Formula	Symmetry	Theory	Absorptive part of the interband relative permittivity at 1.25 eV
trigonal CaPb<sub>2</sub>	P-3m1, No. 164	ML-r²SCAN	35.7
monoclinic HfCu<sub>3</sub>Pt<sub>3</sub>Au<sub>8</sub>O<sub>2</sub>	C2/m, No. 12	ML-r²SCAN	26.3
SnAs2Pt9Rh9	Cmcm	ML-r²SCAN	47.4
tetragonal Pd<sub>2</sub>CuAu<sub>4</sub>	I4/mmm, No. 139	ML-r²SCAN	22.0
tetragonal CaZr<sub>2</sub>Sc<sub>3</sub>Zn<sub>5</sub>Pt<sub>2</sub>	P4mm, No. 99	ML-r²SCAN	28.1
tetragonal ClZnAl<sub>3</sub>	I-4m2, No. 119	ML-r²SCAN	35.5
tetragonal LuTh<sub>2</sub>Si<sub>2</sub>	I4/mcm, No. 140	ML-r²SCAN	29.9
Zr2Nb3MoB12	P6/mmm	ML-r²SCAN	30.4
AuMo6Te6	C2/m	ML-r2SCAN+rVV10	5.46
orthorhombic ZrAuGaAl	Pmmm, No. 47	ML-r²SCAN	19.0
monoclinic NiMg<sub>11</sub>Pd	C2/m, No. 12	ML-r²SCAN	34.2
BaPtAl6	P4/mmm	ML-r²SCAN	21.7
monoclinic Ca<sub>3</sub>Zn<sub>7</sub>Pd<sub>4</sub>	C2/m, No. 12	ML-r²SCAN	31.3
tetragonal LiCa<sub>3</sub>Ag<sub>6</sub>Bi<sub>7</sub>	I4/mmm, No. 139	ML-r²SCAN	13.6
tetragonal BaIr<sub>2</sub>AlB	I4mm, No. 107	ML-r²SCAN	18.0
Sr5Ca2Y2Zn2	F222	ML-r²SCAN	22.1
hexagonal AgTiAs<sub>2</sub>	P6<sub>3</sub>mc, No. 186	ML-r²SCAN	21.0
tetragonal ZnMn<sub>2</sub>Ga<sub>5</sub>	I4/mmm, No. 139	ML-r²SCAN	44.7
monoclinic Ti<sub>2</sub>Zn<sub>2</sub>Sn<sub>7</sub>	C2/m, No. 12	ML-r²SCAN	43.7
tetragonal ScMg<sub>3</sub>Ag<sub>4</sub>	P4/mmm, No. 123	ML-r²SCAN	16.2
Hf2CuGa	Amm2	ML-r²SCAN	21.1
monoclinic Y<sub>2</sub>Au<sub>3</sub>Si<sub>2</sub>	C2/m, No. 12	ML-r²SCAN	23.3
orthorhombic La<sub>2</sub>Pd<sub>9</sub>Ge	Cmmm, No. 65	ML-r²SCAN	34.1
U2N2S	P-3m1	ML-r²SCAN	9.4